Machine-learning estimates, not calculations

MnPd(110)/Nb5Te4(100); ML-predicted r2SCAN+rVV10; ideal work of separation (W_sep) 1.15 J m-2
ZrGe2(021)/PrCd(100); ML-predicted r2SCAN+rVV10; ideal work of separation (W_sep) 2.55 J m-2
TiB(101)/YCuS2(100); ML-predicted r2SCAN+rVV10 (remark: this method failed a lab check: work of separation); ideal work of separation (W_sep) 1.9 J m-2
Al-terminated LiAlO2(101) with a CuZn(110) overlayer; ML-predicted r2SCAN+rVV10 (remark: this method failed a lab check: a work of adhesion's change between two substrates); separation work 1.26 J m-2
ZrTe(10-11)/K2S(111); ML-predicted r2SCAN+rVV10 (remark: this method failed a lab check: work of separation); ideal work of separation (W_sep) 0.6 J m-2
RuB2(001)/Ho(0001); ML-predicted r2SCAN+rVV10; ideal work of separation (W_sep) 4.28 J m-2
P63/mmc Tc(10-11) on R-3m MgCN2(11-20); ML-predicted r2SCAN+rVV10 (remark: this method failed a lab check: work of separation); ideal work of separation (W_sep) 1.34 J m-2
Fm-3m Co2FeAl(110) on Pnnm FeSe2(101); ML-predicted r2SCAN+rVV10 (remark: this method failed a lab check: work of separation); ideal work of separation (W_sep) 2.19 J m-2
I4/mmm Y2BiO2(001) on Fm-3m Ar(100); ML-predicted r2SCAN+rVV10 (remark: this method failed a lab check: work of separation); ideal work of separation (W_sep) 0.18 J m-2
Ni(001) on YVO4(110) (zircon structure); ML-predicted r2SCAN+rVV10 (remark: this method failed a lab check: a work of adhesion's change between two substrates); separation work 1.42 J m-2
RhSi(001) with a TiN(001) overlayer; ML-predicted r2SCAN+rVV10 (remark: this method has passed no lab check, and failed one on pairs that react); separation work 1.78 J m-2
CuAl2(110)/IrGe4(0001); ML-predicted r2SCAN+rVV10; ideal work of separation (W_sep) 2.3 J m-2
ScAs(100)/NaI(110); ML-predicted r2SCAN+rVV10 (remark: this method failed a lab check: work of separation); ideal work of separation (W_sep) 0.35 J m-2
Sr(001) on ZrO2-ended BaZrO3(001) (cubic perovskite structure); ML-predicted r2SCAN+rVV10 (remark: this method failed a lab check: a work of adhesion's change between two substrates); separation work 1.35 J m-2
Co2B(101)/SrF2(110); ML-predicted r2SCAN+rVV10 (remark: this method failed a lab check: work of separation); ideal work of separation (W_sep) 0.79 J m-2
FePt(001)/Ba5Ta4O15(0001); ML-predicted r2SCAN+rVV10 (remark: this method failed a lab check: work of separation); ideal work of separation (W_sep) 0.26 J m-2
P63/mmc Mg(10-10) on C2/m Ni3Sn4(20-1); ML-predicted r2SCAN+rVV10; ideal work of separation (W_sep) 1.79 J m-2
Mo3Si(100)/polar orthorhombic ZrO2(100); ML-predicted r2SCAN+rVV10 (remark: this method failed a lab check: work of separation); ideal work of separation (W_sep) 2.09 J m-2
P-4m2 AlInAs2(100) [zincblende (110)] on F-43m NbRuSb(100); ML-predicted r2SCAN+rVV10; ideal work of separation (W_sep) 1.55 J m-2
P4/nmm Ba2OTe(001) on P-3m1 Ge2Sb2Te5(0001); ML-predicted r2SCAN+rVV10; ideal work of separation (W_sep) 0.36 J m-2
Fm-3m Ag(111) on Fm-3m NaBr(100); ML-predicted r2SCAN+rVV10 (remark: this method failed a lab check: work of separation); ideal work of separation (W_sep) 0.39 J m-2
Pm-3m ZrRh3(100) on P63/mmc TaS2(0001); ML-predicted r2SCAN+rVV10; ideal work of separation (W_sep) 2.66 J m-2
Ti(10-10)/TaN(10-11) (P-62m); ML-predicted r2SCAN+rVV10; ideal work of separation (W_sep) 4.97 J m-2
Ra(100)/BaSnO3(100); ML-predicted r2SCAN+rVV10 (remark: this method failed a lab check: work of separation); ideal work of separation (W_sep) 1.91 J m-2
FeSn(10-10)/IrO2(100); ML-predicted r2SCAN+rVV10; ideal work of separation (W_sep) 2.98 J m-2
R-3m NaHF2(01-12) on P42/mnm SnO2(100); ML-predicted r2SCAN+rVV10; ideal work of separation (W_sep) 1.23 J m-2
RuAl(111)/YNi2(111); ML-predicted r2SCAN+rVV10; ideal work of separation (W_sep) 3.91 J m-2
Zr2InN(0001)/FeP2(001); ML-predicted r2SCAN+rVV10 (remark: this method failed a lab check: work of separation); ideal work of separation (W_sep) 4.28 J m-2
PdAs2(110)/WSe2(0001); ML-predicted r2SCAN+rVV10 (remark: this method failed a lab check: work of separation); ideal work of separation (W_sep) 0.35 J m-2
Ti3Al(10-10)/CdSnAs2(110); ML-predicted r2SCAN+rVV10 (remark: this method failed a lab check: work of separation); ideal work of separation (W_sep) 2.56 J m-2
SrVO3(110) with a Pb(111) overlayer; ML-predicted r2SCAN+rVV10 (remark: this method has passed no lab check, and failed one on pairs that react); separation work 0.51 J m-2
TeO2(101)/Ca2Si(100); ML-predicted r2SCAN+rVV10; ideal work of separation (W_sep) 2.58 J m-2